Rough figures, taken from calculations and perturbed at random

{"formula": "monoclinic ZrO2", "sg": "P21/c", "case": "Cl on O's site next to Y on Zr's site", "xc": "approximate DFT-HSE06", "binding energy (E_F at midgap, > 0 is attractive) [eV]": 0.39}